Estimates for ideal, clean interfaces

Pt2B (0001) with a Li (100) overlayer by ML-estimated r2SCAN+rVV10 => work of separation 2.9 J/m²